# Neural-network predictions

compound & space group & case & method & remark & result \\
\hline
monoclinic NdSb₃Te₆ & No. 11 & - & ML-r²SCAN+rVV10 & - & mh* 0.68 mₑ \\
amorphous Si₀.₆₃Y₀.₂Al₀.₁₇O₁.₂₃N₀.₃₉ & - & - & ML-DFT (r2SCAN) & a learned potential made the glass & estimated band gap including tail states 3.73 eV \\
monoclinic Rb₂NaYCl₆ & No. 14 & - & ML-hybrid DFT (HSE06) & - & estimated electronic band gap 6.78 eV \\
tetragonal MgGeSeO₆ & No. 102 & (110)-oriented surface & ML-DFT (r2SCAN) & - & ionization potential (IP) 7.87 eV \\
trigonal KNa₃Y₂Sb₂Se₈ & No. 147 & antimony antisite on the yttrium site & ML-hybrid DFT (HSE06) & further charges may be stable & transition level ε(0/−1) measured from the VBM 1.67 eV \\
junction between LaSc₀.₅Ga₀.₅O₃ and BiScO₃, pseudomorphic on LaGa₀.₅Sc₀.₅O₃(001) & - & - & an ML model of a dielectric-dependent hybrid + SOC & this method failed a lab check & band offset VBM(LaGa₀.₅Sc₀.₅O₃) − VBM(BiScO₃) -1.00 eV \\
tetragonal LuAlAu₂Ge₂ & No. 115 & (112)-oriented surface & ML-DFT (r2SCAN) & - & electron work function 4.37 eV \\
monoclinic Cs₂Te₂As₂PdAu₂ & No. 12 & - & ML-DFT (r2SCAN) & - & r2SCAN-calculated ε_inf 9.6 \\
orthorhombic Fe₃B & No. 62 & B–Fe exchange defect, charge: 0 & ML-DFT (r2SCAN) & - & ΔE for site exchange of a nearby atom pair 2.58 eV \\
trigonal BaSn₅Bi₄ & No. 164 & - & ML-HSE06 with spin-orbit coupling & - & estimated electronic band gap 0.00 eV \\
rhombohedral NaTlO₂(101̄4) on top of tetragonal CaCrO₄(100) & - & - & ML-r²SCAN+rVV10 with HSE06 band edges & - & band offset VBM(NaTlO₂) − VBM(CaCrO₄) 1.60 eV \\
two-layer Hg₃Mn₂O₅(OH)₄ & - & - & ML-r²SCAN+rVV10 & this method failed a lab check & ideal work of separation 0.510 J/m2 \\